ML estimates for possibly hypothetical materials (not simulated directly).

formula; space group; functional; Debye temperature Θ_D based on the mean phonon frequency ⟨ω⟩ [K]
ThAg2As2; P-3m1; ML-DFT-r2SCAN; 219